Calculated results with some random noise added

Task: estimate the approximate HSE06 result for a complex of substitutional lanthanum on the hafnium sublattice and niobium in place of one hafnium atom in monoclinic HfO2 (P21/c).
Answer: fixed-charge binding energy (q = -1) 0.27 eV